Learned estimates of DFT results for real and hypothetical materials (not calculations).

According to ML-r2SCAN+rVV10 with HSE06 band edges, Immm LiC(101) on Pca21 HfO2(210) has a valence band offset of LiC with respect to HfO2 of 0.19 eV.
According to ML-r2SCAN+rVV10 with HSE06 band edges, the KBr(100) (Fm-3m)/K2Pt(110) (Fm-3m) interface, coincidence cell 2 has a valence band offset of KBr with respect to K2Pt of -3.12 eV.